Q: What does ML-r2SCAN+U give for MoP₄O₁₂ (C2/c, #15)?
A: The estimated least direct gap is 1.6 eV.